Estimated by a model fitted to DFT

Calculations on Ho(0001) grown on HfB2(0001) with surrogate r2SCAN+rVV10 yield a work of separation of 4.71 J/m^2.
With surrogate r2SCAN+rVV10, we obtain for Hf(0001) grown on HfS2(0001) (remark: this method failed a lab check: work of separation) a work of separation of 1.94 J/m^2.
With surrogate r2SCAN+rVV10, we obtain for Pd4S(100) grown on MgPd(110) a work of separation of 3.19 J/m^2.
With surrogate r2SCAN+rVV10, we obtain for cubic ZnS(110) grown on TlCl(110) a work of separation of 0.64 J/m^2.
Calculations on TaIr3(100) grown on ScNi2(100) with surrogate r2SCAN+rVV10 yield a work of separation of 4.59 J/m^2.
With surrogate r2SCAN+rVV10, we obtain for Ni3Si(110) grown on monoclinic Al2O3(100) (remark: this method failed a lab check: work of separation) a work of separation of 1.05 J/m^2.
With surrogate r2SCAN+rVV10, we obtain for Na(110) on CoO-ended PtCoO2(01−11) (delafossite structure) (remark: this method has passed no lab check, and failed one on pairs that react) a work of separation of 1.51 J/m^2.
Calculations on Im-3m Na(100) on Pnnm PtGe2(110) with surrogate r2SCAN+rVV10 yield a work of separation of 1.32 J/m^2.
Calculations on As(0001) grown on IrO2(110) with surrogate r2SCAN+rVV10 yield a work of separation of 1.26 J/m^2.
Calculations on Ce(111) on KBr(110) (rock salt structure) with surrogate r2SCAN+rVV10 (remark: this method failed a lab check: a work of adhesion's change between two substrates) yield a work of separation of 0.49 J/m^2.
Calculations on Rh(100) grown on Sb2AsS2(20-1) with surrogate r2SCAN+rVV10 (remark: this method failed a lab check: work of separation) yield a work of separation of 2.51 J/m^2.
Calculations on WSi2(001) grown on Bi2Ru2O7(100) with surrogate r2SCAN+rVV10 yield a work of separation of 2.56 J/m^2.
Calculations on Hf3AlN(001) grown on PdHg(101) with surrogate r2SCAN+rVV10 yield a work of separation of 2.97 J/m^2.
Calculations on Pm-3m TiTc(100) on Im-3m Nb(110) with surrogate r2SCAN+rVV10 yield a work of separation of 5.11 J/m^2.
Calculations on In(101) grown on CuCrO2(01-12) with surrogate r2SCAN+rVV10 (remark: this method failed a lab check: work of separation) yield a work of separation of 0.77 J/m^2.
With surrogate r2SCAN+rVV10, we obtain for Ir2P(100) grown on Hf3Si2(111) a work of separation of 5.89 J/m^2.
With surrogate r2SCAN+rVV10, we obtain for Pd7Se4(100) grown on Cr2O3(01-12) (remark: this method failed a lab check: work of separation) a work of separation of 1.29 J/m^2.
With surrogate r2SCAN+rVV10, we obtain for AlB2(10-12) grown on GaTe(20-1) (remark: this method failed a lab check: work of separation) a work of separation of 0.32 J/m^2.
Calculations on MgSe2(110) grown on ZrCoBi(110) with surrogate r2SCAN+rVV10 yield a work of separation of 2.26 J/m^2.
Calculations on Pt(110) grown on Ir(110) with surrogate r2SCAN+rVV10 yield a work of separation of 5.95 J/m^2.
With surrogate r2SCAN+rVV10, we obtain for Cmcm YSi(010) on P-3m1 NiTe2(0001) a work of separation of 1.63 J/m^2.
With surrogate r2SCAN+rVV10, we obtain for TaNi2(001) grown on BaZnF4(010) (remark: this method failed a lab check: work of separation) a work of separation of 0.54 J/m^2.
Calculations on the Sr(001)/HfGeO4(112) interface with surrogate r2SCAN+rVV10 (remark: this method failed a lab check: a work of adhesion's change between two substrates) yield a work of separation of 2.36 J/m^2.
With surrogate r2SCAN+rVV10, we obtain for Cmcm CaPtO3(010) on P42/nmc ZrO2(101) a work of separation of 1.44 J/m^2.